These calculated values have been blurred a little, so none is exact.

Density functional theory with approximate r²SCAN puts the diffusion activation energy for Ta migration by the vacancy mechanism in Ag (Fm-3m, fcc, on Ag's site, paired with a vacancy of Ag) (remark: The lowest form has the vacancy as far from the guest as the definition allows, so they may repel, and be kept together only by the definition) at 1.8 eV.
Note that the approximate r²SCAN pair binding energy ((As_Si–Vac_Si)^+ formed from As_Si^+ + Vac_Si^0, positive means attraction) for the arsenic–vacancy complex (As_Si–Vac_Si) in zinc-blende SiGe (compositionally ordered alloy) (remark: As_Si–v_Si(+1) can rearrange into a lower defect) is about 0.22 eV.
Using approximate r2SCAN+rVV10, we find that the work of separation (WoS) for LiPd (0001) with a Ta2C (0001) overlayer is about 4.5 J/m2.
Q: What is the approximate r²SCAN migration barrier for 3D diffusion for diffusion of gallium-site tin via gallium vacancies in gallium antimonide (F-43m, zinc-blende, q=-2)? A: about 1.88 eV.
For a La3In/CdS (0001) stack (remark: this method failed its lab check), we find the approximate r2SCAN with HSE06 band edges barrier height ΦBp to be about 2.12 eV.
When the sulfur–scandium complex (S_C–Sc_Si) in 4H-silicon carbide (P63mc) is treated with approximate HSE, the pair binding energy (neutral pair from neutral constituents, positive means attraction) is 3.14 eV.
Density functional theory with approximate HSE puts the pair binding energy (neutral pair from neutral constituents, positive means attraction) for the oxygen–phosphorus complex (O_C–P_C) in 4H-silicon carbide (P63mc) at about 1.39 eV.
Applied to Te in place of Ge or Si at the interface of Si0.5Ge0.5 on Ge(001) (0.78×10¹⁴ per cm²) (remark: the alloy is an ordered stand-in), approximate r²SCAN gives the segregation energy E_seg from the Si0.5Ge0.5 interior as 0.2 eV.
The transition level ε(-/2-) measured from the VBM that approximate HSE assigns to the rhenium–vacancy complex (Re_W–Vac_W) in 2H-tungsten disulfide is about 1.4 eV.
The short answer is that the approximate r²SCAN relative energy of an interstitial in bulk silicon (main interface site as zero) for S in place of Ge or Si at the interface of Si0.5Ge0.5 on Si(110) (1.19×10¹⁴ per cm²) (remark: the alloy is an ordered stand-in) is about 0.1 eV.
Next is diffusion of cadmium-site titanium via cadmium vacancies in cadmium telluride (F-43m, zinc-blende, q=0), where approximate HSE puts the peak energy of the highest guest-atom jump at 1.61 eV.
The metastable transition level ε(2+/+) measured from the VBM obtained with approximate r²SCAN for Ge on Al's site next to S on N's site in wurtzite AlN (P63mc) is 3.55 eV.
